# Values estimated by a neural network for known or invented materials (not simulated directly)

ML-r2SCAN+rVV10 gives Sc4Ag3NaS8 (C2/c) (remark: without LO-TO splitting) a highest Γ-point phonon frequency of 348 1/cm. ML-r2SCAN+U gives Co2CuF6 (P-1) (remark: without LO-TO splitting) a highest Γ-point phonon frequency of 511 1/cm. ML-r2SCAN+U predicts that SrSiIrO6 (P-3m1) (remark: without LO-TO splitting) has a highest Γ-point phonon frequency of 800 1/cm. ML-r2SCAN+U gives ScCuLa2O6 (P21/c) (remark: without LO-TO splitting) a highest Γ-point phonon frequency of 658 1/cm. ML-r2SCAN meta-GGA gives Cu2In9Ca5 (Amm2) (remark: without LO-TO splitting) a highest Γ-point phonon frequency of 207 1/cm. ML-r2SCAN meta-GGA predicts that Cu4ZnO3 (P1) (remark: without LO-TO splitting) has a highest Γ-point phonon frequency of 633 1/cm. ML-r2SCAN+U gives Sr2MnSc2O6 (C2/m) (remark: without LO-TO splitting) a highest Γ-point phonon frequency of 588 1/cm. ML-r2SCAN meta-GGA predicts that TaSnNdO6 (P42nm) (remark: without LO-TO splitting) has a highest Γ-point phonon frequency of 807 1/cm. ML-r2SCAN meta-GGA gives LiBrO3 (P213) (remark: without LO-TO splitting) a highest Γ-point phonon frequency of 833 1/cm. ML-r2SCAN meta-GGA gives Pd5Cd3Ra2F30 (Pca21) (remark: without LO-TO splitting) a highest Γ-point phonon frequency of 644 1/cm. ML-r2SCAN+U gives NiCl2·4H2O (P21/c) (remark: without LO-TO splitting) a highest Γ-point phonon frequency of 3775 1/cm. ML-r2SCANh gives InZnSbTe (Pca21) (remark: without LO-TO splitting) a highest Γ-point phonon frequency of 191 1/cm. ML-r2SCAN meta-GGA predicts that AgSr3F7 (Cmcm) (remark: without LO-TO splitting) has a highest Γ-point phonon frequency of 400 1/cm. ML-r2SCAN+U predicts that NiCd3Mn3BaO8 (C222) (remark: without LO-TO splitting) has a highest Γ-point phonon frequency of 577 1/cm. ML-r2SCAN+rVV10 gives MnGa2S4 (Pna21) (remark: without LO-TO splitting) a highest Γ-point phonon frequency of 389 1/cm. ML-r2SCAN meta-GGA predicts that Ba3Ga2Si4 (C2/m) (remark: without LO-TO splitting) has a highest Γ-point phonon frequency of 376 1/cm.